This document contains no calculations or measurements, only machine-learned estimates of what each named method would give. Some random noise has been added.

For a system consisting of As substituting for Si at the boundary between Si(001) and a film of Ta2AlC (remark: an idealized interface), the ML-estimated r2SCAN best-site segregation energy is about -0.7 eV.
For Be occupying one Si site located at the Si3Ge(001)/amorphous Sc2O3 boundary (remark: an idealized interface; a learned potential made the glass), we find the ML-estimated r2SCAN segregation energy per dopant atom to be -1.2 eV.
According to ML-estimated r2SCAN, the minimum segregation energy (interface minus semiconductor interior, at the most favourable site) for Ti at an interstitial site in the interfacial region of NbSi2/SiGe(001) (remark: an idealized interface) equals -2.1 eV.
System: C on a host lattice site at the interface between CoSi2 (fluorite type) and Si(111) (remark: an idealized interface); functional: ML-estimated r2SCAN; bulk-to-interface segregation energy: 0.86 eV.
Result for the Ir2Si/Ge(001) interface with the Cl_i defect (remark: an idealized interface), ML-estimated r2SCAN level, interface segregation energy (referenced to the dopant inside the semiconductor, negative if the best interface site attracts it): about -2.0 eV.
With exchange and correlation described by ML-estimated r2SCAN, the segregation energy (dopant energy at the best interface site minus that inside the semiconductor) for the Mn_i defect sitting between the Er film and the Si(110) surface (remark: an idealized interface) is about -2.8 eV.
The short answer is that the ML-estimated r2SCAN interfacial dopant segregation energy for an interstitial Zr atom at the interface of YRh on Si(001) (remark: an idealized interface) is -2.6 eV.
For an extra N atom between lattice sites at the interface of Si(110) with an overlayer of Yb (fcc) (remark: an idealized interface), the ML-estimated r2SCAN segregation energy per dopant atom is -2.4 eV.
Note on one Cr atom in an interstitial position where Fe3Si (D03) meets SiGe(110) (remark: an idealized interface): energy of segregation (dopant at the optimal interface site minus dopant in the semiconductor) with ML-estimated r2SCAN is -3.2 eV.
Property: segregation energy (minimum dopant energy over interface sites minus its energy within the semiconductor); system: an interstitial Mn atom placed at the Sc3RuC4-on-Si(110) interface (remark: an idealized interface); ML-estimated r2SCAN value: -1.6 eV.
With ML-estimated r2SCAN, the best-site segregation energy for a substitutional P atom at the boundary between Si(111) and a film of CaGe2 (remark: an idealized interface) is -0.94 eV.
Using ML-estimated r2SCAN, we find that the dopant segregation energy (best interface site relative to the semiconductor interior, negative if the interface is preferred) for a single H interstitial at an interface site in the Pd/Si(111) stack (remark: an idealized interface) is -0.65 eV.
